Output of a DFT surrogate (not simulated directly)

tetragonal Pd in I41/amd, tetragonal, palladium vacancy diffusion, path: the easiest
functional: ML-r²SCAN on a learned potential's paths
migration energy ΔEm: 0.89 eV

glassy Nb0.48La0.32Hf0.2O2.08
functional: ML-r²SCAN
remark: a learned potential made the glass
DC dielectric constant: 22.2

orthorhombic Ca1 Ni1 O4 Pd1 in Imma, orthorhombic
functional: ML-r²SCAN+U
hole mass: 2.15 mₑ

ScNi2Ga on top of InGaP2 (110)
functional: ML-r²SCAN
energy per unit interface area: -0.12 J m-2